La2RhSe (space group R-3m) was studied in ML-DFT-r2SCAN, where its predicted VBM–CBM gap equals 0.00 eV.